Output of a DFT surrogate for possibly hypothetical materials.

Cs2BeO2 in P21/c | ML-r2SCAN | bulk modulus B0 24.4 GPa
LuCrTa3O12(11-20) surface in R3c, rhombohedral | ML-r2SCAN | ionization potential 8.12 eV
NaLa(CO3)2 in Pmc21 | ML-r2SCAN | ε_inf 2.89
RhKSe2 in R-3m, rhombohedral | ML-r2SCAN and r2SCAN+rVV10 | ε_inf 10.0
MoRh3/InAlAs2(110) | ML-r2SCAN with HSE06 band edges (remark: this method failed a lab check) | barrier height ΦBn 0.52 eV
AlMg2B6 in Pbam, orthorhombic | ML-r2SCAN | Drude plasma energy ħΩ_p 4.83 eV
R-3m SnSb2Te4(0001) on Pm-3m SrTiO3(110), fit 2 | ML-r2SCAN+rVV10 with HSE06 band edges | band offset VBM(SnSb2Te4) − VBM(SrTiO3) 2.32 eV
Sr3Cu2WO9 in P-3m1 | ML-r2SCAN+U | electron effective mass m* 2.16 m0
tetragonal NiSi3P4(100) contacted by cubic V3Si(100) | ML-r2SCAN+rVV10 with HSE06 band edges (remark: this method failed a lab check) | barrier height ΦBn 0.52 eV
ZnZr3O(130) surface in Cmcm, orthorhombic | ML-RPBE | DFT (RPBE) adsorption energy for H* -1.03 eV
Y(0001) on Y2SiO5(001) (X2 oxyorthosilicate structure) | ML-r2SCAN+rVV10 (remark: this method failed a lab check) | ideal work of separation 1.59 J m-2
LaPrGd2Ga4O12 in P21 | ML-r2SCAN | electron effective mass m* 0.48 m0
TlHgSbTe in R3m, rhombohedral | ML-HSE06+D3 | predicted energy gap 0.03 eV
amorphous In21.5Ga16.2Ba2.8O59.4 | ML-r2SCAN+rVV10 (remark: a learned potential made the glass) | density (d) 6.15 g cm⁻³
amorphous Si59Lu20Ge14B7 oxide | ML-r2SCAN+rVV10 (remark: a learned potential made the glass) | density (d) 3.73 g cm⁻³
AlPtTa in F-43m, cubic, temperature: 300 | ML-r2SCAN | direction-averaged phonon thermal conductivity of the isotopically pure crystal at 300 K from the Boltzmann transport equation with r2SCAN 54 W/mK
Zr3ScF15(01-15) surface in R-3c, rhombohedral | ML-r2SCAN | ionization potential 9.86 eV
ZnSe1−xTex (x = 0.1875)/InxGa1−xP (x = 0.375), (001) orientation, at the in-plane lattice constant of GaAs | ML-HSE06 + SOC (remark: this method failed a lab check) | band offset VBM(ZnSe0.8125Te0.1875) − VBM(In0.375Ga0.625P) -0.08 eV
Be3TaBO7 in R3m | ML-PBE0 (remark: without LO-TO splitting) | maximum zone-center phonon frequency (no LO-TO splitting) 1121 1/cm
KGe2Si5Sb in R3m | ML-HSE06+D3 | formation energy 0.00 eV per atom
La12NbSb3O28 in C2/m | ML-r2SCAN | electron effective mass m* 2.45 m0
Ce3TbO4Cl4 in Pmm2 | ML-HSE06 (remark: 4f levels left out) | predicted energy gap 3.37 eV
Sc4GdPu3O12 in Im-3m | ML-HSE06 | predicted energy gap 2.42 eV
Ra2As2O7 in P-1, triclinic | ML-r2SCANh | static εr 9.5